ML-r2SCAN+rVV10 with HSE06 band edges predicts that the cesium(110) (Im-3m)/SiGe(110) (F-43m) contact (remark: this method failed a lab check) has an electron injection barrier of 0.79 eV.
ML-r2SCAN+rVV10 with HSE06 band edges gives the vanadium diboride (10-11) (P6/mmm)/arsenic pentoxide (100) (P2<sub>1</sub>2<sub>1</sub>2<sub>1</sub>) contact (remark: this method failed a lab check) an electron injection barrier of 0.04 eV.
ML-r2SCAN+rVV10 with HSE06 band edges predicts that I4/mcm W5Si3(100) on Pnna GeAsSe(001) (remark: this method failed a lab check) has an electron injection barrier of 1.15 eV.
ML-r2SCAN+rVV10 with HSE06 band edges predicts that the tin(101) (I4<sub>1</sub>/amd)/potassium hexabromoplatinate(IV) (111) (Fm-3m) contact (remark: this method failed a lab check) has an electron injection barrier of 0.38 eV.
ML-r2SCAN+rVV10 with HSE06 band edges gives the tungsten carbide (10-10) (P-6m2)/strontium pyrotantalate (010) (Cmcm) contact (remark: this method failed a lab check) an electron injection barrier of 1.60 eV.
ML-r2SCAN+rVV10 with HSE06 band edges gives the copper diselenide (010) (Pnnm)/zinc gallate (100) (Fd-3m) contact (remark: this method failed a lab check) an electron injection barrier of 0.77 eV.
ML-r2SCAN+rVV10 with HSE06 band edges predicts that the Ta<sub>2</sub>Ni(110) (I4/mcm)/hafnium silicate (100) (I4<sub>1</sub>/amd) contact (remark: this method failed a lab check) has an electron injection barrier of 2.21 eV.
ML-r2SCAN+rVV10 with HSE06 band edges predicts that the nickel ditelluride (0001) (P-3m1)/cesium zirconium chloride (100) (Fm-3m) contact (remark: this method failed a lab check) has an electron injection barrier of 2.56 eV.
ML-r2SCAN+rVV10 with HSE06 band edges gives the V<sub>3</sub>B<sub>4</sub>(001) (Immm)/OsAs<sub>2</sub>(010) (Pnnm) contact (remark: this method failed a lab check) an electron injection barrier of 0.18 eV.
ML-r2SCAN+rVV10 with HSE06 band edges predicts that Cmcm Fe3Al2Si4(010) on Pna21 MgGeN2(010) (remark: this method failed a lab check) has an electron injection barrier of 1.60 eV.
ML-r2SCAN+rVV10 with HSE06 band edges gives the scandium trialuminide (110) (Pm-3m)/cesium hexafluorogermanate (110) (Fm-3m) contact (remark: this method failed a lab check) an electron injection barrier of 0.95 eV.
ML-r2SCAN+rVV10 with HSE06 band edges gives the titanium hydride (101) (I4/mmm)/HfGeTe<sub>4</sub>(010) (Cmc2<sub>1</sub>) contact (remark: this method failed a lab check) an electron injection barrier of 0.30 eV.
ML-r2SCAN+rVV10 with HSE06 band edges predicts that the tantalum monoboride (010) (Cmcm)/aluminum fluoride (01-12) (R-3c) contact (remark: this method failed a lab check) has an electron injection barrier of 2.90 eV.
ML-r2SCAN+rVV10 with HSE06 band edges gives Pm-3m ScPt3(100) on F-43m BP(111)A, fit 3 (remark: this method failed a lab check) an electron injection barrier of 1.18 eV.
ML-r2SCAN+rVV10 with HSE06 band edges gives the copper germanium telluride (101) (Imm2)/silver chloride (110) (Fm-3m) contact, fit 2 (remark: this method failed a lab check) an electron injection barrier of 0.93 eV.
ML-r2SCAN+rVV10 with HSE06 band edges predicts that the neodymium monosulfide (100) (Fm-3m)/hafnium disulfide (0001) (P-3m1) contact (remark: this method failed a lab check; 4f levels left out) has an electron injection barrier of 0.25 eV.
ML-r2SCAN+rVV10 with HSE06 band edges gives the niobium(110) (Im-3m)/rubidium selenide (110) (Fm-3m) contact (remark: this method failed a lab check) an electron injection barrier of 0.04 eV.
ML-r2SCAN+rVV10 with HSE06 band edges predicts that the yttrium disilicide (10-10) (P6/mmm)/CdZnTe<sub>2</sub>(100) (P-4m2) [zincblende (110)] contact (remark: this method failed a lab check) has an electron injection barrier of 0.83 eV.
ML-r2SCAN+rVV10 with HSE06 band edges gives the Hf<sub>3</sub>Ge(100) (P4<sub>2</sub>/n)/BST50(110) (I4mm) [perovskite (100)] contact (remark: this method failed a lab check) an electron injection barrier of 0.09 eV.
ML-r2SCAN+rVV10 with HSE06 band edges predicts that the zirconium ditelluride (0001) (P-3m1)/aluminum phosphide (110) (F-43m) contact (remark: this method failed a lab check) has an electron injection barrier of 1.00 eV.
ML-r2SCAN+rVV10 with HSE06 band edges predicts that P63/mmc CuS(0001) on R-3m Sr3V2O8(0001) (remark: this method failed a lab check) has an electron injection barrier of 1.82 eV.
ML-r2SCAN+rVV10 with HSE06 band edges gives Pm-3m PrHg(100) on R-3m Sb2Te3(0001) (remark: this method failed a lab check; 4f levels left out) an electron injection barrier of -0.20 eV.
ML-r2SCAN+rVV10 with HSE06 band edges predicts that the zirconium monotelluride (10-11) (P-6m2)/lanthanum yttrium oxide (110) (Pnma) contact (remark: this method failed a lab check) has an electron injection barrier of 2.04 eV.
ML-r2SCAN+rVV10 with HSE06 band edges predicts that the Ta<sub>4</sub>AlC<sub>3</sub>(0001) (P6<sub>3</sub>/mmc)/germanium monosulfide (100) (Pnma) contact (remark: this method failed a lab check) has an electron injection barrier of 0.53 eV.
ML-r2SCAN+rVV10 with HSE06 band edges predicts that the indium(101) (I4/mmm)/strontium oxide (100) (Fm-3m) contact (remark: this method failed a lab check) has an electron injection barrier of 1.65 eV.
ML-r2SCAN+rVV10 with HSE06 band edges predicts that the lithium(110) (Im-3m)/ScNiSb(110) (F-43m) contact (remark: this method failed a lab check) has an electron injection barrier of 0.22 eV.
ML-r2SCAN+rVV10 with HSE06 band edges predicts that the tantalum(110) (Im-3m)/magnesium ditelluride (110) (Pa-3) contact, fit 2 (remark: this method failed a lab check) has an electron injection barrier of 0.65 eV.
ML-r2SCAN+rVV10 with HSE06 band edges predicts that the nickel diantimonide (010) (Pnnm)/indium monoselenide (0001) (P6<sub>3</sub>/mmc) contact (remark: this method failed a lab check) has an electron injection barrier of 0.06 eV.
ML-r2SCAN+rVV10 with HSE06 band edges gives P63/mmc NiAs(10-10) on P21/c ZrO2(110) (remark: this method failed a lab check) an electron injection barrier of 1.96 eV.
ML-r2SCAN+rVV10 with HSE06 band edges predicts that the titanium diantimonide (110) (I4/mcm)/magnesium iodide (0001) (P-3m1) contact (remark: this method failed a lab check) has an electron injection barrier of 1.90 eV.
ML-r2SCAN+rVV10 with HSE06 band edges predicts that the gold(111) (Fm-3m)/calcium monophosphide (10-10) (P-62m) contact (remark: this method failed a lab check) has an electron injection barrier of 0.53 eV.
ML-r2SCAN+rVV10 with HSE06 band edges gives the zirconium carbide (100) (Fm-3m)/boron nitride (0001) (P6<sub>3</sub>/mmc) contact (remark: this method failed a lab check) an electron injection barrier of 2.44 eV.